ML-DFT (r2SCAN) gives Cs2(N3)Br (P4/mbm, tetragonal) an average electron effective mass of 0.7 m_0.